Estimates, from a fitted model

# ML-estimated transverse sound velocity [km/s]; ML-estimated atomic volume [Å³]
Cu2In0.03Ge0.97Se3 = 2.05 21.8
CaNaP (P63/mmc) = 3.74 23.2
F2 = 1.38 15.15
InBi0.05Te2.95Ge = 1.54 31.4
OP2Se6 = 1.43 26.5
Ta6Nb4.75Zr0.25 = 1.99 18.22
LuNi0.96Fe0.04Sb = 2.57 20.0
CoRh3 (I4/mmm) = 3.40 13.24
Ag2S0.99Se0.01 = 1.22 18.85
Ba0.92Ni4Sb5.2Sn6.8 = 2.39 23.0
HoKSe2 = 2.23 28.5
CCr2S (P63/mmc) = 4.06 10.98
CaPbI4 = 1.26 41.5
BiCuLaS = 2.09 23.2
Ag3F15Sb2Tl2 = 1.41 16.06
AlCNZr3 = 4.39 15.16